Estimated by a model fitted to DFT

{"compound": "PdTe(10-10) (P6_3/mmc)/RuS2(100) (Pa-3)", "method": "ML-predicted r²SCAN+rVV10", "remark": "this method failed a lab check: work of separation", "ideal work of separation (W_sep) [J m-2]": 1.04}
{"compound": "YGe(010) (Cmcm)/BaBiO3(10-1) (C2/m)", "method": "ML-predicted r²SCAN+rVV10", "remark": "this method failed a lab check: work of separation", "ideal work of separation (W_sep) [J m-2]": 3.32}
{"compound": "Hf(0001) on Si3N4(10−10) (α-silicon nitride structure)", "method": "ML-predicted r²SCAN+rVV10", "remark": "this method failed its lab check", "separation work [J m-2]": 3.46}
{"compound": "CoB(110) (Pnma)/WB2(10-12) (P6_3/mmc)", "method": "ML-predicted r²SCAN+rVV10", "ideal work of separation (W_sep) [J m-2]": 4.26}